Estimated by a model fitted to DFT

Task: estimate the ML-HSE result for a substitutional Re impurity at the Hf site neighboring a substitutional P impurity at the O site in monoclinic ordered Hf0.5Zr0.5O2 (Pc) (ordered alloy phase) (remark: shallow levels aren't counted).
Answer: (2+/+) defect level below the bottom of the conduction band 2.82 eV